Machine-learning estimates, not calculations

formula & space group & case & method & remark & charge-state transition level (2-/3-) referenced to the VBM [eV] \\
\hline
monoclinic ZrO$_2$ & - & complex formed by Mg on the Zr site and W on the Zr site & surrogate HSE06 & shallow levels aren't counted & 5.16 \\
monoclinic HfO$_2$ & P2$_1$/c & complex formed by W on the Hf site and interstitial vanadium & ML-predicted HSE06 & shallow levels aren't counted & 5.35 \\